- monolayer PbI2 on HfTe2: ML-r2SCAN+rVV10 unrelaxed work of adhesion 0.20 J m-2
- MoSi₂(110)–single-layer α-In₂Se₃ (tetrahedral In down) interface: ML-r2SCAN+rVV10 unrelaxed work of adhesion 1.41 J m-2